S2 Sc1 Tl1 (space group P63/mmc, No. 194), (21-30) facet, from the bulk band edges; ML-HSE06; ionization potential (IP): 4.88 eV
Ca5 P6 Sn2 (space group Pbam, No. 55), (010) facet, from the bulk band edges; ML-HSE06; ionization potential (IP): 2.61 eV
Cu1 Ra1 S3 Sc1 (space group Cmcm, No. 63), (010) facet, from the bulk band edges; ML-HSE06; ionization potential (IP): 2.40 eV
BaAg2Ge3Sb4Se12 (space group P4/nmm), (102) surface, from the bulk band edges; ML-r2SCAN; ionization potential (IP): 4.70 eV
Ca2 La2 O5 (space group I4/mmm, No. 139), (001) facet, from the bulk band edges; ML-HSE06; ionization potential (IP): 5.15 eV
Bi2 Ca2 S5 (space group P21/c, No. 14), (10-1) facet, from the bulk band edges; ML-HSE06; ionization potential (IP): 5.19 eV
Fe2 H2 O5 Sr3 (space group Immm, No. 71), (001) facet, from the bulk band edges; ML-r2SCAN; ionization potential (IP): 3.19 eV
As1 Ge1 In1 S1 (space group R3m, No. 160), (02-21) facet, from the bulk band edges; ML-r²SCAN+rVV10; ionization potential (IP): 4.98 eV
Ag1 Cd9 Nb1 O9 S7 Se2 (space group P1, No. 1), (1-30) facet, from the bulk band edges; ML-r²SCAN+rVV10; ionization potential (IP): 5.85 eV
Ag1 Cd1 Cl1 Se1 (space group P4/nmm, No. 129), (001) facet, from the bulk band edges; ML-HSE06; ionization potential (IP): 6.46 eV
Bi1 Cs5 O4 (space group C2/m, No. 12), (31-1) facet, from the bulk band edges; ML-r2SCAN; ionization potential (IP): 2.36 eV
KCa2Br5 (space group I4/mcm), (100) surface, from the bulk band edges; ML-HSE06; ionization potential (IP): 7.30 eV
Cl2 Mg1 (space group P-3m1, No. 164), (10-10) facet, from the bulk band edges; ML-HSE06; ionization potential (IP): 9.32 eV
C6H3Br3O2 (space group P212121, No. 19), (011) facet, from the bulk band edges; ML-r²SCAN+rVV10; ionization potential (IP): 6.26 eV
BaCdF4 (space group C2/c), (10-1) surface, from the bulk band edges; ML-HSE06; ionization potential (IP): 8.49 eV
Ca1 Cd1 Se2 (space group P63/mmc, No. 194), (10-11) facet, from the bulk band edges; ML-r²SCAN+rVV10; ionization potential (IP): 5.22 eV
RaNiS2 (space group Cmcm), (010) surface, from the bulk band edges; ML-HSE06; ionization potential (IP): 3.79 eV
Mo2 O6 S1 (space group P42/mnm, No. 136), (110) facet, from the bulk band edges; ML-r²SCAN+U; ionization potential (IP): 6.16 eV
Ba1 C2 O2 P2 (space group C2/c, No. 15), (11-1) facet, from the bulk band edges; ML-r2SCAN; ionization potential (IP): 5.32 eV
Fe1 In1 Mn1 O6 (space group P21/c, No. 14), (11-2) facet, from the bulk band edges; ML-HSE06; ionization potential (IP): 7.90 eV
Ba1 Si1 Sr1 Te4 (space group P21/m, No. 11), (10-1) facet, from the bulk band edges; ML-r²SCAN+rVV10; ionization potential (IP): 4.09 eV
Al1 As4 Cr2 Ga3 P4 (space group P-1, No. 2), (010) facet, from the bulk band edges; ML-r2SCAN; ionization potential (IP): 5.08 eV
Rb2AlBO4 (space group F-43m), (331) surface, from the bulk band edges; ML-HSE06; ionization potential (IP): 4.85 eV
Fe1 O2 Sr1 (space group P-421m, No. 113), (001) facet, from the bulk band edges; ML-r²SCAN+U; ionization potential (IP): 2.06 eV
ZnAgTeF (space group P4/nmm), (101) surface, from the bulk band edges; ML-r2SCAN; ionization potential (IP): 5.10 eV
LiVSeS (space group P63mc), (21-30) surface, from the bulk band edges; ML-r2SCAN; ionization potential (IP): 4.72 eV
YPO4 (space group P21/c), (20-1) surface, from the bulk band edges; ML-r2SCAN; ionization potential (IP): 7.90 eV
Ba5Se6S4O35 (space group P63mc), (11-20) surface, from the bulk band edges; ML-r2SCAN; ionization potential (IP): 7.36 eV
Al2 As3 K3 (space group P21/m, No. 11), (100) facet, from the bulk band edges; ML-HSE06; ionization potential (IP): 2.62 eV
Al1 Fe1 O8 V2 (space group C2/m, No. 12), (110) facet, from the bulk band edges; ML-r²SCAN+U; ionization potential (IP): 9.26 eV
B2 Gd1 H1 O5 (space group P21/c, No. 14), (11-3) facet, from the bulk band edges; ML-r2SCAN; ionization potential (IP): 7.20 eV
Ba3 Li4 P4 (space group Immm, No. 71), (112) facet, from the bulk band edges; ML-r2SCAN; ionization potential (IP): 3.00 eV